Machine-learning estimates, not calculations

compound	space group	case	functional	remark	result
wurtzite GaN	P63mc	Lu on Ga's site next to interstitial H	ML-HSE06	shallow levels aren't counted	E(+1/-1) - E_VBM 2.8 eV
zinc blende indium monophosphide	F4̄3m	Sc(In)–S(P) center	ML-HSE06	-	pairing energy for S(P) (q = +1) + Sc(In) (q = 0) -> (S(P)–Sc(In)) (q = +1) (isolated defects minus complex) 0.1 eV
rutile tin(IV) oxide	P4₂/mnm	P(O)–Al(Sn) center	ML-estimated HSE06	shallow levels aren't counted	E(+2/0) - E_VBM 2.2 eV
CdTe	F-43m	Hf migration by the vacancy mechanism, zinc-blende, on Cd's site, paired with a vacancy of Cd, charge 0	surrogate r2SCAN	-	migration barrier 1.4 eV
β-trisilicon tetranitride	P6₃/m	Mg(Si)–C(N) center	ML-estimated HSE06	-	pairing energy for C(N) (q = 0) + Mg(Si) (q = -1) -> (C(N)–Mg(Si)) (q = -1) (isolated defects minus complex) 0.97 eV
diamond-cubic carbon	Fd3̄m	Cdᵢ diffusion, q=+2	ML-r2SCAN	-	migration barrier 2.4 eV
baddeleyite-type hafnium dioxide	-	Fᵢ–Beᵢ center	ML-estimated HSE06	-	pairing energy for Beᵢ (q = 0) + Fᵢ (q = -1) -> (Beᵢ–Fᵢ) (q = -1) (isolated defects minus complex) 0.34 eV
4H-carborundum	P6₃mc	Zr(Si)–Pd(Si) center	surrogate HSE06	-	pairing energy for Pd(Si) (q = +1) + Zr(Si) (q = 0) -> (Pd(Si)–Zr(Si)) (q = +1) (isolated defects minus complex) 0.14 eV
θ-aluminium oxide	-	Si(O)–P(Al) center	ML-estimated HSE06	shallow levels aren't counted	E(+4/+2) - E_VBM 1.45 eV
hafnium zirconate	Pc	C(O)–As(Zr) center, an ordered alloy	ML-predicted HSE06	shallow levels aren't counted	E(+7/+5) - E_VBM 1.68 eV
zinc blende SiGe	F4̄3m	Liᵢ–Au(Ge) center, an ordered alloy	surrogate HSE06	-	pairing energy for Au(Ge) (q = -1) + Liᵢ (q = +1) -> (Au(Ge)–Liᵢ) (q = 0) (isolated defects minus complex) 0.71 eV
diamond-cubic germanium	-	V(Ge)–Zn(Ge) center	ML-HSE06	shallow levels aren't counted	E(0/-1) - E_VBM 0.06 eV
romarchite (tin(II) oxide)	-	Hᵢ–Be(Sn) center	estimated HSE06	shallow levels aren't counted	E(0/-1) - E_VBM 0.16 eV
CuAu-type InGaAs₂	-	Sc(In)–Ba(In) center, an ordered alloy	surrogate HSE06	shallow levels aren't counted	E(0/-1) - E_VBM 0.12 eV
anatase (titanium(IV) oxide)	-	B(Ti)–Al(Ti) center	surrogate HSE06	-	pairing energy for Al(Ti) (q = 0) + B(Ti) (q = 0) -> (Al(Ti)–B(Ti)) (q = 0) (isolated defects minus complex) 0.93 eV
α-quartz silicon(IV) oxide	P3₂21	V(O)–Ag(Si) center	ML-HSE06	shallow levels aren't counted	E(-2/-3) - E_VBM 5.88 eV